# Learned estimates of DFT results

Calculations on a substitutional Fe impurity at the In site in InZnAsSe (space group R3m, #160) with an ML model of the study of a defect (r2SCAN, against HSE06's band edges) (remark: further charges may be stable) yield a defect's formation energy in mid-gap, under the growth that favours it of 0.82 eV.
Calculations on a Zn-on-Mg antisite in PdZnMgO4 (space group Imma, #74) (optimal growth conditions for forming the defect) with ML-r2SCAN with HSE06 band edges (remark: further charges may be stable) yield a formation energy with Fermi level in mid gap of 0.01 eV.
With an ML model of the study of a defect (r2SCAN+rVV10, against HSE06's band edges, with one trapped carrier's self-interaction removed), we obtain for a substitutional S impurity at the Cl site in PdNa2Br2Cl2 (space group Cmce, #64) (remark: further charges may be stable) a defect's formation energy in mid-gap, under the growth that favours it of 2.11 eV.
Calculations on a S-on-Sr antisite in Cd2SrCs2S4 (space group P-3c1, #165) (optimal growth conditions for forming the defect) with ML-r2SCAN+rVV10 with HSE06 band edges (remark: further charges may be stable) yield a formation energy with Fermi level in mid gap of 1.81 eV.
Calculations on a N vacancy in Zr3GaN5 (space group F-43m, #216) (optimal growth conditions for forming the defect) with ML-r2SCAN with HSE06 band edges (remark: further charges may be stable) yield a formation energy with Fermi level in mid gap of -0.22 eV.
Calculations on a substitutional Al impurity at the Si site in GeSiO4 (space group P3121, #152) (optimal growth conditions for forming the defect) with ML-r2SCAN with HSE06 band edges (remark: further charges may be stable) yield a formation energy with Fermi level in mid gap of 0.99 eV.
With ML-r2SCAN with HSE06 band edges, we obtain for a substitutional Fe impurity at the Ga site in GaZn2CuS4 (space group I-42m, #121) (optimal growth conditions for forming the defect) (remark: further charges may be stable) a formation energy with Fermi level in mid gap of 0.07 eV.
Calculations on a substitutional Sn impurity at the In site in GaInO3 (space group P63/mmc, #194) (optimal growth conditions for forming the defect) with ML-r2SCAN with HSE06 band edges (remark: further charges may be stable) yield a formation energy with Fermi level in mid gap of -1.42 eV.
Calculations on a substitutional Ag impurity at the Sn site in SnAl2CaN4 (space group Pc, #7) with an ML model of the study of a defect (r2SCAN, against HSE06's band edges) (remark: further charges may be stable) yield a defect's formation energy in mid-gap, under the growth that favours it of 4.71 eV.
Calculations on Ni on Ag's site in Ag2CdZn3Ga2S8 (space group P1) (in the growth that favours it most) with ML-r2SCAN with HSE06 band edges (remark: further charges may be stable) yield a formation energy with Fermi level in mid gap of 0.54 eV.
Calculations on a substitutional Au impurity at the Mg site in Cd4MgS5 (space group R3m, #160) (optimal growth conditions for forming the defect) with ML-r2SCAN+rVV10 with HSE06 band edges (remark: further charges may be stable) yield a formation energy with Fermi level in mid gap of 0.99 eV.
With ML-r2SCAN with HSE06 band edges, we obtain for a substitutional Br impurity at the Se site in Mo2RuSe4 (space group P-1, #2) (optimal growth conditions for forming the defect) (remark: further charges may be stable) a formation energy with Fermi level in mid gap of 0.47 eV.